README: all listed values are machine-learned estimates of what the stated method would give and should not be cited as calculations or measurements. Some random noise has been added.

For the segregation energy per atom (most stable interface position minus a position inside the semiconductor) for an interface between BaGe6 and Si(110) containing one B atom in place of a host Si atom (remark: an idealized interface), the ML-estimated r2SCAN value is about -0.42 eV.
With ML-estimated r2SCAN, the bulk-to-interface segregation energy for substitutional Al at the plane of contact between NbSi2 and Ge(110) (remark: an idealized interface) is -0.4 eV.
In this work, the dopant segregation energy for an interface between Rh2Si and Si(111) containing substitutional P (remark: an idealized interface) at the ML-estimated r2SCAN level is about -0.9 eV.
The entry for an extra S atom between lattice sites at the junction of ScPd3 and Si(111) (remark: an idealized interface) records the ML-estimated r2SCAN segregation energy (minimum dopant energy over interface sites minus its energy within the semiconductor) as -2.3 eV.
The ML-estimated HSE06 result for the binding energy (energy released when two neutral defects form a neutral pair) of the Ti monovacancy and a single Mg atom replacing Sr in adjacent positions in the SrTiO3 lattice is 0.6 eV.
With exchange and correlation described by ML-estimated HSE06, the neutral-pair binding energy for the first-neighbour pair formed by the Ru_i defect and Ag at an interstitial site in SiGe (F-43m) is 0.6 eV.
The entry for a single Nb interstitial where CaAg meets Ge(001) (remark: an idealized interface) records the ML-estimated r2SCAN segregation energy per atom (most stable interface position minus a position inside the semiconductor) as -2.6 eV.
Based on ML-estimated r2SCAN, the relaxed adhesion energy (work per area to split the interface, minimized over which surface keeps the impurity) for the interface between Cr(110) and Zr-ended SrZrO3(101) (orthorhombic perovskite structure) containing an amount of H equivalent to 0.58 ML (remark: not checked against measurements) is estimated at 0.66 J/m².
In ML-estimated HSE06, the pairwise binding energy associated with the nearest-neighbour configuration of Te at a site normally held by O and the Ag_Sn substitutional defect in SnO2 (P42/mnm) (remark: all defects neutral) is about 3.6 eV.
